Estimates, from a fitted model

Columns: ML-estimated room-temperature thermal conductivity [W/(m K)]; ML-estimated Young's modulus E [GPa]; ML-estimated average atomic volume [Å³ per atom]
OTe, 4.32, 58, 18.92
Sn0.96Si0.04Te, 2.22, 57, 31.5
LiMnAl, 12.2, 93, 15.24